Hf3CuAl3Sc2 in P-62m
functional: ML-r²SCAN
luminous transmittance of a 10 nm thick film: 22 %

FrNaNdTaO5 in P4/nmm
functional: ML-r²SCAN
maximum IR mode intensity: 1997 km/mol